Compound; Space group; Functional; ε_inf
Zn₃Si₂O₇; P1̄; ML-r²SCAN; 2.96
BiMgB5O10; P21/c; ML-HSE06; 3.16
Ba₂YSbO₆; Fm3̄m; ML-HSE06; 3.80
Li₄PbCu₃F₁₂; Im3̄; ML-r²SCAN; 2.71